Estimates, from a fitted model

Columns: ML-estimated band gap energy [eV]; ML-estimated volume per atom [Å³/atom]
Cu0.85Li0.15P2O7 = 2.76, 12.91
K4MgIn6Si2Se13 = 2.02, 29.0
Eu1.3Sm0.7Pb2O7 = 2.45, 14.06
CdHg4Fe0.15Te4.85 = 0.22, 33.4
Rb1.96K0.04CuCl2Br2 = 1.83, 30.6
Br2Ho2Sn = 0.65, 30.7
CdSb6Se8I4 = 1.50, 30.3
ICl0.96F0.04 = 1.94, 35.3